crystal & symmetry & system & theory & remark & acceptor ionization energy (0/−1) [eV] \\
\hline
orthorhombic Ca3AlP3 & Pnma, #62 & Li on the Ca site & ML-r²SCAN with HSE06 band edges & further charges may be stable & 0.2 \\